Surrogate-model predictions for possibly hypothetical materials (not simulated directly)

AgMg(110) coating on calcium stannate (001) | ML-r2SCAN+rVV10 (remark: this method failed a lab check) | W_sep 1.88 J m-2
palladium(111) coating on Al-terminated titanium aluminum carbide 312 (0001) | ML-r2SCAN+rVV10 (remark: this method failed a lab check) | W_sep 4.60 J m-2
CuAu(101) coating on titanium monoboride (210) | ML-r2SCAN+rVV10 (remark: this method failed a lab check) | W_sep 3.23 J m-2
Sn(100) on Si-ended La2SiO5(010) (X1 oxyorthosilicate structure) | ML-r2SCAN+rVV10 (remark: this method failed a lab check) | W_sep 0.54 J m-2
W(110) on Ti-ended Ti2AlN(0001) (211 MAX structure) | ML-r2SCAN+rVV10 (remark: this method failed a lab check) | W_sep 5.93 J m-2
rhodium(001) coating on zirconium silicate (101) | ML-r2SCAN+rVV10 (remark: this method failed a lab check) | W_sep 1.73 J m-2
palladium(111) coating on C49-structured titanium disilicide (111) | ML-r2SCAN+rVV10 (remark: this method failed a lab check) | W_sep 4.12 J m-2
Sn(100) on GeO2(0001) (quartz structure) | ML-r2SCAN+rVV10 (remark: this method failed a lab check) | W_sep 0.31 J m-2